Neural-network predictions for materials that may not exist:

formula, symmetry, method, effective mass of electrons [m0]
Na₂SrBr₄, C2/m, ML-r²SCAN+rVV10, 0.38
CsSc₂SbW₃O₁₁, P1̄, ML-DFT-r2SCAN, 5.9
C11F11NO3S2, P-1, ML-r²SCAN+rVV10, 7.3
Cs₃Dy₃Sb₁₀Se₁₉S₂, Pnma, ML-r²SCAN+rVV10, 0.46
KZnGaBr₄, P2₁/m, ML-r²SCAN+rVV10, 0.81
Ac₂O₂Se, P3̄m1, ML-DFT-r2SCAN, 0.48
Ag3YSc2S6, C2/m, ML-r²SCAN+rVV10, 0.98
PdC₄O₂, Ia3̄, ML-DFT-r2SCAN, 3.1
ThZr2Ru3F24, Cmmm, ML-r²SCAN+rVV10, 20.8
CaP₂, Cc, ML-DFT-r2SCAN, 0.64
CuFeRh₂O₅, I222, ML-r²SCAN+U, 5.6
NiGa₂Br₈, C2/m, ML-r²SCAN+U+rVV10, 15.1
KNa₄CuO₂S, P4/mmm, "ML-HSE06 with spin-orbit coupling where it matters, over all directions", 0.67
Cs₃Pb₂Cl₇, I4/mmm, ML-r²SCAN+rVV10, 0.40
Cr2As2H20Au8C15O13, Cmce, ML-r²SCAN+rVV10, 1.39
Ga6Ge4O15, P3, ML-DFT-r2SCAN, 0.63